Machine-learning estimates, not calculations

ML-r2SCAN+rVV10 run on Cmcm ScGe(001) on Fm-3m K2Pt(110) (remark: this method failed a lab check: work of separation) finished: work of separation per unit area = 1.36 J/m2
ML-r2SCAN+rVV10 run on MAX-phase Ti2GaN(10-10) covered by hexagonal V2AlC(10-10) finished: work of separation per unit area = 4.48 J/m2